Task: estimate the ML-DFT (r2SCAN) result for Nb6PtIn in Pm-3.
Answer: modulus of rigidity (G) 72 GPa

Task: estimate the ML-DFT (r2SCAN) result for Mn4OsIrPd4 in Amm2.
Answer: modulus of rigidity (G) 75 GPa

Task: estimate the ML-r2SCAN+rVV10 result for GaAl7P8 in F-43m.
Answer: modulus of rigidity (G) 52 GPa

Task: estimate the ML-r2SCAN+U result for Ca3Y12MgO32 in P1.
Answer: modulus of rigidity (G) 57 GPa

Q: What does ML-DFT (r2SCAN) give for Co2RhSn in I-4m2?
A: The modulus of rigidity (G) is 63 GPa.

Task: estimate the ML-DFT (r2SCAN) result for ScZr2Mn2 in P4/mbm.
Answer: modulus of rigidity (G) 35.7 GPa

Task: estimate the ML-r2SCAN+U result for Zr2Ta2O9 in P2/m.
Answer: modulus of rigidity (G) 77 GPa

Task: estimate the ML-r2SCAN+rVV10 result for CsPt3PdSb4 in P6/mmm.
Answer: modulus of rigidity (G) 16.5 GPa